* amorphous Fe30Ba25Hf23Sc22 oxide: ML-r2SCAN+rVV10 (remark: a learned potential made the glass) density 5.91 g/cm³
* a-Zr₀.₅₁B₀.₄Ti₀.₀₉: ML-r²SCAN (remark: a learned potential made the glass) density 5.86 g/cm³
* a-Zn₀.₄₆Zr₀.₂₉Sn₀.₂₅O₁.₅₄: ML-r2SCAN+rVV10 (remark: a learned potential made the glass) density 5.87 g/cm³
* amorphous Ti37Nb33Sr30 oxide: ML-r2SCAN+rVV10 (remark: a learned potential made the glass) density 4.36 g/cm³
* a-Si₀.₄₉La₀.₄₁B₀.₁O₁.₇₅: ML-r2SCAN+rVV10 (remark: a learned potential made the glass) density 4.27 g/cm³
* a-La₀.₇₆Si₀.₂₄O₁.₆₂: ML-r2SCAN+rVV10 (remark: a learned potential made the glass) density 5.61 g/cm³
* amorphous Si76B12Y6Al6 oxide: ML-r2SCAN+rVV10 (remark: a learned potential made the glass) density 2.38 g/cm³
* amorphous silicon titanium phosphorus oxynitride (Ti/(Si+Ti+P) = 0.23, P/(Si+Ti+P) = 0.05, N/(N+O) = 0.19): ML-r2SCAN+rVV10 (remark: a learned potential made the glass) density 2.70 g/cm³
* a-Al₀.₆₁Y₀.₂₅Ti₀.₁₄O₁.₅₇: ML-r2SCAN+rVV10 (remark: a learned potential made the glass) density 3.87 g/cm³
* amorphous Ge45As16Se39: ML-r2SCAN+rVV10 (remark: a learned potential made the glass) density 4.79 g/cm³
* Co₀.₇₆Fe₀.₁₇P₀.₀₇ metallic glass: ML-r²SCAN (remark: a learned potential made the glass) density 8.39 g/cm³
* non-crystalline Fe–Sc–B (57 at.% Fe, 7 at.% Sc and 36 at.% B): ML-r²SCAN (remark: a learned potential made the glass) density 6.41 g/cm³
* amorphous As33Se43Te19S5: ML-r2SCAN+rVV10 (remark: a learned potential made the glass) density 4.64 g/cm³
* Co₀.₆₃Y₀.₂₄B₀.₁₃ metallic glass: ML-r²SCAN (remark: a learned potential made the glass) density 6.76 g/cm³
* a-Al₀.₆₂Si₀.₁₇B₀.₁₂W₀.₀₉O₁.₇₂: ML-r2SCAN+rVV10 (remark: a learned potential made the glass) density 3.33 g/cm³
* a-Al₀.₄₁P₀.₃₆Mg₀.₂₃O₁.₇₅: ML-r2SCAN+rVV10 (remark: a learned potential made the glass) density 2.79 g/cm³
* a-Te₀.₅₁Ge₀.₃₅As₀.₁₄: ML-r2SCAN+rVV10 (remark: a learned potential made the glass) density 5.34 g/cm³
* amorphous bismuth aluminum niobium oxynitride (Al/(Bi+Al+Nb) = 0.15, Nb/(Bi+Al+Nb) = 0.13, N/(N+O) = 0.34): ML-r2SCAN+rVV10 (remark: a learned potential made the glass) density 7.32 g/cm³
* Co₀.₈₄Hf₀.₁Y₀.₀₆ metallic glass: ML-r²SCAN (remark: a learned potential made the glass) density 9.37 g/cm³
* a-Bi₀.₅₄La₀.₂₁Zr₀.₁₃Nb₀.₁₂O₁.₆₉: ML-r2SCAN+rVV10 (remark: a learned potential made the glass) density 7.14 g/cm³
* a-S₀.₆₂In₀.₁₅Ga₀.₁₅As₀.₀₈: ML-r2SCAN+rVV10 (remark: a learned potential made the glass) density 3.65 g/cm³
* a-Si₀.₆₁P₀.₁₇B₀.₁₅Y₀.₀₇O₁.₉₈: ML-r2SCAN+rVV10 (remark: a learned potential made the glass) density 2.42 g/cm³
* a-Ge₀.₅₅Ba₀.₃₅Zr₀.₁O₁.₆₅: ML-r2SCAN+rVV10 (remark: a learned potential made the glass) density 4.83 g/cm³
* a-Ta₀.₆₉Hf₀.₂Mg₀.₁₁O₂.₂₃: ML-r2SCAN+rVV10 (remark: a learned potential made the glass) density 7.74 g/cm³
* a-B₀.₇₂La₀.₁₆In₀.₁₂O₁.₅: ML-r2SCAN+rVV10 (remark: a learned potential made the glass) density 3.73 g/cm³
* amorphous potassium tantalum oxynitride (Ta/(K+Ta) = 0.45, N/(N+O) = 0.15): ML-r2SCAN+rVV10 (remark: a learned potential made the glass) density 5.57 g/cm³
* amorphous Te90W10 oxide: ML-r2SCAN+rVV10 (remark: a learned potential made the glass) density 5.77 g/cm³
* amorphous Si96Mg4 oxynitride with 30% N: ML-r2SCAN+rVV10 (remark: a learned potential made the glass) density 2.54 g/cm³
* amorphous In46Zn41Sn13 oxide: ML-r2SCAN+rVV10 (remark: a learned potential made the glass) density 6.45 g/cm³
* amorphous hafnium yttrium aluminum oxynitride (Y/(Hf+Y+Al) = 0.47, Al/(Hf+Y+Al) = 0.06, N/(N+O) = 0.1): ML-r2SCAN+rVV10 (remark: a learned potential made the glass) density 7.20 g/cm³
* Fe₀.₇₆B₀.₁₉Al₀.₀₅ metallic glass: ML-r²SCAN (remark: a learned potential made the glass) density 7.10 g/cm³
* a-Si₀.₆₆Zr₀.₃₄O₂: ML-r2SCAN+rVV10 (remark: a learned potential made the glass) density 3.18 g/cm³